Estimates for ideal, clean interfaces

Formula & Theory & Remark & Work of separation [J/m²] \\
\hline
hcp lutetium(10$\bar{1}$1)/tetragonal platinum(II) sulfide (100) stack & ML-predicted r²SCAN+rVV10 & this method failed a lab check: work of separation & 4.4 \\